Surrogate-model predictions

According to ML-estimated r²SCAN, Fe_i migration in monoclinic HfO2 (charge state +4) has a migration barrier of 2.88 eV.
At the estimated HSE level, Pd_i migration in fluorite-type CaF2 (charge state +2) shows a migration barrier of 2.08 eV.
At the surrogate HSE level, Zr-vacancy-assisted migration of Zr-site Cu in monoclinic ZrO2 (charge state -6) shows a migration barrier of 2.21 eV.
At the surrogate HSE level, B-vacancy-assisted migration of B-site Nb in zinc blende BAs (charge state -1) shows a migration barrier of 3.89 eV.